Please note that all values here are machine-learned estimates of the indicated method's results, not actual calculations or measurements. Some random noise has been added.

In the estimated HSE06 description of a vacancy left by a missing O atom paired with a single Pt atom replacing La at nearest-neighbour distance in La2O3 (P-3m1), the pair stabilization energy (energy saved by combining two neutral defects into a neutral complex) is 1.4 eV.
What does estimated HSE06 give for the neutral-pair binding energy (positive when the pair is more stable than its separate neutral parts) of a defect pair in TiO2 (I41/amd) with As substituting for O next to substitutional Cl on the O site? about 2.39 eV.
System: an extra Zn atom between lattice sites adjacent to one Ta atom in an interstitial position in wurtzite AlN; functional: estimated HSE06; pair binding energy (energy of the isolated neutral defects minus that of the neutral pair): 1.0 eV.
Evaluating the neutral-pair binding energy (positive when the pair is more stable than its separate neutral parts) for substitutional S on the O site paired with a single N interstitial at nearest-neighbour distance in bixbyite Y2O3 with estimated HSE06 gives 0.40 eV.
With exchange and correlation described by estimated HSE06, the pair dissociation energy (energy needed to split the neutral pair into isolated neutral defects) for a complex of a single Zr adatom and an extra Ru atom on the monolayer at nearest-neighbour separation in monolayer MoS2 is 2.1 eV.
For an extra Au atom between lattice sites and the C-on-N substitution on neighbouring sites in bulk hexagonal BN, the defect-pair binding energy (all species neutral, positive for attraction) expected from estimated HSE06 is about 2.85 eV.
Evaluating the neutral binding energy (referenced to the two isolated neutral defects, positive if pairing is favoured) for a defect pair in ZrO2 (P21/c) with an extra Li atom between lattice sites next to an interstitial Co atom with estimated HSE06 gives 0.6 eV.
The neutral complex binding energy obtained with estimated HSE06 for the Se_P substitutional defect as a nearest neighbour of the Cu_In substitutional defect in zinc-blende InP is about 1.4 eV.
Turning to a complex of S occupying one O site and an empty Sn lattice site at nearest-neighbour separation in litharge-type SnO, the estimated HSE06 neutral-state binding energy amounts to about 0.3 eV.
If you need the pair stabilization energy (energy saved by combining two neutral defects into a neutral complex) for the O vacancy with vanadium at an interstitial site as its nearest neighbour in Si2N2O (Cmc21), estimated HSE06 gives about 2.9 eV.
We consider Cu on the In sublattice directly beside an extra Cu atom between lattice sites in InP (remark: all defects neutral), for which the estimated HSE06 pairwise binding energy is 1.15 eV.
If you need the pair stabilization energy (energy saved by combining two neutral defects into a neutral complex) for a defect pair in bixbyite Sc2O3 with one Ti atom in place of a host Sc atom next to a vacancy left by a missing O atom, estimated HSE06 gives about -0.4 eV.
Estimated binding energy (energy released when two neutral defects form a neutral pair) for Hf at a site normally held by La directly beside Sb at a site normally held by O in hexagonal La2O3 (estimated HSE06): 2.9 eV.
Modelling the 1NN complex of Si occupying one O site with Sn at a site normally held by Al in θ-Al2O3 (remark: all defects neutral) with estimated HSE06, one finds that the pair binding energy is 3.1 eV.
